Estimates, from a fitted model

# ML-estimated energy gap [eV]; ML-estimated bulk modulus [GPa]; ML-estimated heat of formation [eV/atom]
Bi12AsO20, 3.07 61 -1.3
B0.8Al0.2As, 1.78 123 -0.17
I4/m Ba0.82Sr1.18ZnWO6, 3.60 134 -2.7
Bi0.57Dy0.43VO4, 2.60 110 -2.5
KNdGeO4, 5.25 83 -2.8
Mn1.97Fe0.03SiO4, 4.87 130 -2.5
Cc Ag2HfMo3O12, 2.69 83 -2.0
CaPdI4O12, 1.94 35.4 -0.74